Estimates, from a fitted model

Columns: ML-estimated Young's modulus [GPa]; ML-estimated enthalpy of formation ΔH_f [eV/atom]; ML-estimated atomic volume [Å³ per atom]
Gd-Co compound GdCo<sub>6</sub> | 150 -0.12 13.75
Mn-Zr compound MnZr<sub>3</sub> | 110 -0.12 20.2
Ag<sub>2</sub>Se<sub>0.07</sub>S<sub>0.93</sub> | 27 -0.12 19.29
Y3V8Cr | 72 0.04 17.61
Fe<sub>2.3</sub>V<sub>0.7</sub>Ge (iron vanadium germanide) | 200 -0.22 12.17
Gd-Ni compound Gd<sub>2</sub>Ni | 52 -0.26 24.6
Mn<sub>3</sub>Ni<sub>2</sub>O<sub>8</sub> (manganese nickel oxide) | 210 -1.73 9.83
S<sub>0.5</sub>Fe<sub>2.5</sub> | 150 -0.14 12.34
Ti<sub>0.1</sub>W<sub>0.9</sub>C (titanium tungsten carbide) | 590 -0.25 10.50
Ti-V compound TiV<sub>2</sub> | 80 -0.04 15.28
Al-In-Fe compound AlInFe<sub>3</sub> | 140 -0.11 14.45
Ti<sub>0.4968</sub>Zn<sub>0.0432</sub>Hf<sub>0.38</sub>V<sub>0.08</sub>C | 390 -0.88 11.27
Ti0.54Mn0.46C | 350 -0.52 9.59
Zr0.02Ti0.98B1.97 | 572 -1.10 8.63
Dy<sub>3</sub>Nb<sub>0.27</sub>Ta<sub>0.73</sub>O<sub>7</sub> (dysprosium niobium tantalum oxide) | 200 -3.68 13.29
Ta-Rh compound Ta<sub>0.72</sub>Rh<sub>0.28</sub> | 280 -0.34 16.72
Ir0.33Co0.335Al0.325Pt0.01 (P63/mmc) | 230 -0.50 12.80
NiOs | 380 0.08 12.47
ZrRuGe | 260 -0.86 16.42
Ta5Ge3 | 260 -0.40 16.50
Ti<sub>0.9</sub>W<sub>0.1</sub>C (titanium tungsten carbide) | 480 -0.92 10.42
Ce<sub>2</sub>Gd<sub>2</sub>O<sub>7</sub> (cerium gadolinium oxide) | 200 -3.81 14.12
CsS<sub>10</sub> (cesium sulfide) | 16 -0.28 27.2
RuSi<sub>2</sub> (ruthenium silicide) | 270 -0.50 13.81